Machine-learning estimates, not calculations

monoclinic hafnium oxide, Liᵢ–Oᵢ center by surrogate DFT-HSE06 => binding energy of the complex (Liᵢ⁺ + Oᵢ⁰ -> (Liᵢ–Oᵢ)⁺, energy released on pairing) 0.25 eV
theta-alumina in #12, Al_O–Be_Al center by ML-DFT-HSE06 => binding energy of the complex (Fermi energy at the valence band edge, energy released on pairing) 3.09 eV
rutile tin dioxide in #136, Ti_Sn–V_Sn center by ML-estimated DFT-HSE06 => binding energy of the complex (Ti_Sn⁰ + V_Sn³⁻ -> (Ti_Sn–V_Sn)³⁻, energy released on pairing) 1.1 eV
bixbyite indium oxide, Ag_In–Sc_In center by ML-predicted DFT-HSE06 (remark: shallow levels aren't counted) => (−/0) level relative to the valence band maximum 1.2 eV
monoclinic gallium oxide, Sr_Ga–Y_Ga center by estimated DFT-HSE06 => binding energy of the complex (Fermi energy at the conduction band edge, energy released on pairing) 0.03 eV
sinoite (disilicon dinitride oxide), F_N–Zr_Si center by ML-estimated DFT-HSE06 (remark: shallow levels aren't counted) => (0/2+) level relative to the valence band maximum 2.79 eV
β-silicon nitride, interstitial Ti (Tiᵢ) diffusion, q=+1 by estimated DFT-HSE06 => migration barrier 0.95 eV
zinc-blende boron arsenide, Na_B–Zr_B center by ML-estimated DFT-HSE06 => binding energy of the complex (neutral defects, energy released on pairing) 1.92 eV